Surrogate-model predictions

Within ML-estimated r2SCAN+rVV10, hexagonal NiAs (10-11) with an orthorhombic Ta₃S₂ (010) overlayer is found to have a work of interfacial separation of 0.91 J/m2.
Within ML-estimated r2SCAN+rVV10, C2/m As2Te3(001) on Ama2 Sr2SnS4(010) is found to have a work of interfacial separation of 0.38 J/m2.